Machine-learning estimates, not calculations

interface between CuPd (110) and RuB2 (110) (ruthenium diboride structure); surrogate r2SCAN+rVV10 (remark: this method has passed no lab check, and failed one on pairs that react); reversible work per unit area to separate the interface into two free surfaces 3.68 J/m2
HfRu (111) on a BaSi2O5 (100) substrate; surrogate r2SCAN+rVV10 (remark: this method failed a lab check: work of separation); work per unit area to separate the interface into two free surfaces 1.12 J/m2
CdP2 (010) on a Cs2PbCl6 (100) substrate; surrogate r2SCAN+rVV10; work per unit area to separate the interface into two free surfaces 0.55 J/m2
LaCuO3 (01-12) on a ZnAl2Se4 (001) substrate; surrogate r2SCAN+rVV10 (remark: this method failed a lab check: work of separation); work per unit area to separate the interface into two free surfaces 1.98 J/m2
Fm-3m Ca(110) on R-3m Cs2O(10-14); surrogate r2SCAN+rVV10 (remark: this method failed a lab check: work of separation); work per unit area to separate the interface into two free surfaces 0.89 J/m2
Mo2GaC (0001) on a CoGe2 (201) substrate; surrogate r2SCAN+rVV10; work per unit area to separate the interface into two free surfaces 4.24 J/m2
Zr2Se (110) on an Ir3Ge7 (110) substrate; surrogate r2SCAN+rVV10; work per unit area to separate the interface into two free surfaces 2.95 J/m2
Pm-3m YB6(110) on Pbam Pb3O4(100); surrogate r2SCAN+rVV10 (remark: this method failed a lab check: work of separation); work per unit area to separate the interface into two free surfaces 2.6 J/m2
KPrTe2 (10-14) on a Li3Sb (110) substrate; surrogate r2SCAN+rVV10; work per unit area to separate the interface into two free surfaces 0.61 J/m2
Cmcm ZrGe2(010) on F-43m GaSb(100); surrogate r2SCAN+rVV10 (remark: this method failed a lab check: work of separation); work per unit area to separate the interface into two free surfaces 1.81 J/m2
Pnma BiF3(010) on P63mc BeO(10-10); surrogate r2SCAN+rVV10; work per unit area to separate the interface into two free surfaces 0.77 J/m2
LaNi2 (110) on a t-HfO2 (001) substrate; surrogate r2SCAN+rVV10 (remark: this method failed a lab check: work of separation); work per unit area to separate the interface into two free surfaces 1.69 J/m2